Machine-learning estimates for materials that may not exist (not simulated directly)

ML-r2SCAN meta-GGA run on Sr3CuAs8O24 (space group C2/m), for T = 300 K finished: median speed (heat carriers) = 2.57 km/s
ML-r2SCAN shifted to the HSE06 gap run on Mg10(PO4)6Te (space group P-3) finished: refractive index at long wavelengths = 1.68